# Properties predicted by machine learning for possibly hypothetical materials (not first-principles results)

- Ni5Pt6Co (space group Immm): ML-DFT-r2SCAN volume 13.1 Å³/atom
- monoclinic K2SnTe4U (space group P2/m): ML-r2SCAN+rVV10 highest phonon frequency 163 cm-1
- tetragonal Bi2Co2Y (space group I4/mmm): ML-DFT-r2SCAN interband ε2 (1 eV) 23.0
- orthorhombic FeMg4Ni3O16SiSn3 (space group Imma): ML-r2SCAN+U shifted to the HSE06 gap estimated onset above band gap 2.027 eV
- orthorhombic AlBa3P3 (space group Cmce), (201) face: ML-r2SCAN+rVV10 estimated gap at face 1.00 eV
- tetragonal Cu2GeMgSe4 (space group I-42m): ML-DFT-r2SCAN reflectance below the gap 0.263
- orthorhombic Cs4HgI3 (space group Cmmm): ML-r2SCAN+rVV10 distance to the next conduction band 0.69 eV
- MgGeSb2 (space group I-42d), Sb vacancy: ML-r2SCAN+rVV10 with HSE06 band edges (remark: further charges may be stable) transition level below conduction band (0/-1) 0.72 eV